Approximate values from a learned model (not first-principles results).

an ML model of a dielectric-dependent hybrid + spin-orbit coupling run on PbSnO3–AgTaO3 heterointerface (substrate: SrZr0.5Ti0.5O3(001)) (remark: this method failed a lab check) finished: electron barrier from the first layer into the second = 0.2 eV
an ML model of a dielectric-dependent hybrid + spin-orbit coupling run on Ba0.5Sr0.5HfO3/SrZr0.75Hf0.25O3 on Ba0.5Sr0.5ZrO3(001) (remark: this method failed a lab check) finished: electron barrier from the first layer into the second = -0.1 eV